These calculated values have been blurred a little, so none is exact.

Q: What is the approximate r2SCAN segregation energy from bulk Al₀.₅Ga₀.₅As for S in place of As at the interface of Al0.5Ga0.5As on GaAs(001) (1.56×10¹⁴ per cm²)? A: about 0.0 eV.
In the approximate r²SCAN with hybrid band edges description of amorphous Ge₀.₆Ga₀.₄O₁.₈ on 4H-SiC (remark: a learned potential made the glass), the hole injection barrier is 3.21 eV.
For a system consisting of the O_C–O_C pair in 4H-SiC (P6₃mc) (remark: O_C–O_C(+4) may not be converged), the approximate r2SCAN (2+/4+) charge transition level above the VBM is -0.2 eV.
The complex binding energy (positive if bound) for neutral pair from neutral constituents obtained with approximate HSE06 for the Ga_Al–C_Al pair in corundum (Al₂O₃) is -0.34 eV.
Checked the approximate r2SCAN ΔE_seg (bulk Ge → interface) for Cu as an interstitial at the interface of Ge on Si0.25Ge0.75(001) (1.59×10¹⁴ per cm²) (remark: another sort of site lies lower; the alloy is an ordered stand-in) and got -0.18 eV.
Evaluating the (2-/0) charge transition level below the CBM for the Hᵢ–Zn_Ga pair in Ga1 P1 with approximate HSE06 gives 0.5 eV.
The highest saddle-point energy for solute jumps for vacancy-assisted diffusion of substitutional C on O sites in tetragonal SrTiO₃ (q = 0), according to approximate r2SCAN, is 2.21 eV.
Checked the approximate r²SCAN+rVV10 with HSE06 band edges barrier height for electrons going from WSi₂N₄ to BiOBr for a bilayer with BiOBr on top of WSi₂N₄ and got about -1.5 eV.
Note that the approximate r²SCAN (Ansatz, unrelaxed) ΔSBH for electrons for the phosphorus dopant occupying germanium site 3, surrounded by 4 Ti, 2 Ge and 1 Si, in the film of an a-Ti₀.₅₀(Si,Ge)0.50-on-Si₀.₅Ge₀.₅ contact (sample 4) is 0.02 eV.
Within approximate HSE06, the metastable (+/2+) charge transition level below the CBM for Zr on Hf's site next to interstitial O in monoclinic HfO2 (P21/c) comes to about 4.63 eV.
Q: What is the approximate r²SCAN+rVV10 with HSE06 band edges barrier height for electrons going from Se to ZrO₂ for ferroelectric orthorhombic ZrO₂(110) deposited on trigonal Se(101̄0)? A: 2.14 eV.
With approximate r²SCAN (Ansatz, unrelaxed), the impurity segregation energy from the bulk for As_Si at the a-Ti₀.₃₃Si₀.₆₇/Si contact (plane 3, site 1, 4 Si neighbours, sample 3) is about -0.12 eV.
Here the complex binding energy (positive if bound) for neutral pair from neutral constituents for the V_N–O_N pair in hexagonal BN (remark: O_N–v_N(+1) has rearranged away from the named sites; O_N–v_N can rearrange into a lower defect) is given by approximate HSE06 as -0.34 eV.
The value we adopt for the approximate HSE06 dopant energy on the Si lattice site in the third Si atomic layer from the interface, relative to the primary interface site of substitutional Se on Ge or Si sites at the Si₀.₅Ge₀.₅/Si(111) interface (incorporated dose: 1.95x10^14 at/cm2) (remark: the alloy is an ordered stand-in) is 0.0 eV.
Approximate HSE06 puts the complex binding energy (positive if bound) for neutral pair from neutral constituents for the Y_Hf–Si_Hf pair in monoclinic HfO₂ at about 1.09 eV.
Approximate HSE06 puts the energy to move the impurity from the Si₀.₇₅Ge₀.₂₅ interior to the silicon interior for the Si-on-Si₀.₇₅Ge₀.₂₅(001) heterojunction with Sb incorporated on an interfacial Ge or Si lattice site (incorporated dose: 1.66x10^14 at/cm2) (remark: the alloy is an ordered stand-in) at -0.05 eV.
Evaluating the (3-/-) charge transition level below the CBM for the Oᵢ–Hᵢ pair in bixbyite Y₂O₃ with approximate HSE06 gives 2.0 eV.
At the approximate HSE06 level, the highest saddle-point energy for solute jumps for vacancy-assisted diffusion of substitutional S on N sites in zinc blende BN (q = +2) is 5.2 eV.
